A fitted model's guesses (not first-principles results).

Er2SnTe2S3 (C2/c, no. 15); ML-r2SCAN+rVV10; bulk modulus: 45.5 GPa
Sr7Pb2Zn6Ti8O31 (C2, no. 5); ML-r²SCAN; bulk modulus: 143 GPa